| compound | method | remark | static dielectric constant ε0 |
|---|---|---|---|
| 87.6TiO2–12.4Y2O3 glass (mol%) | ML-r²SCAN | a learned potential made the glass | 28.4 |
| 74.9HfO2–18.2SiO2–7Ta2O5 glass (mol%) | ML-r²SCAN | a learned potential made the glass | 15.4 |
| amorphous Si46Mg45Sc9 oxynitride with 24% N | ML-r²SCAN | a learned potential made the glass | 9.2 |
| 63TiO2–37SiO2 glass (mol%) | ML-r²SCAN | a learned potential made the glass | 13.0 |
| 36.1Al2O3–40.8SiO2–23.1GeO2 glass (mol%) | ML-r²SCAN | a learned potential made the glass | 6.64 |
| N55Si31H14 glass (2.571 g/cc) | ML-r²SCAN | a learned potential made the glass | 6.75 |
| amorphous Si46La29Al25 oxynitride with 18% N | ML-r²SCAN | a learned potential made the glass | 12.0 |
| amorphous Si53Al35Ca12 oxide | ML-r²SCAN | a learned potential made the glass | 6.03 |